Machine-learning estimates, not calculations

* o-hafnium oxide in Pca2₁, Cᵢ–F_O: estimated HSE06 (remark: shallow levels aren't counted) charge-state transition level (3+/5+) referenced to the VBM 2.87 eV
* wurtzite gallium nitride, W_Ga–Cu_Ga: ML-predicted HSE06 (remark: shallow levels aren't counted) charge-state transition level (0/+) referenced to the VBM 1.92 eV
* 4H-silicon carbide, pair made of vanadium on the Si site and Ca on the C site: estimated HSE06 (remark: shallow levels aren't counted) charge-state transition level (2−/−) referenced to the VBM 2.58 eV